Predictions of a model fitted to DFT

According to ML-r2SCAN+rVV10 and r2SCAN, Ag3GaIn2Se6 (space group C2, no. 5) has an E_b (electron polaron) of 4 meV. At the ML-DD-r2SCANH with spin-orbit coupling level, zirconium tungstate (space group P2_13, no. 198) shows a lowest direct band-to-band transition energy minus band gap in DD-r2SCANH of 0.03 eV.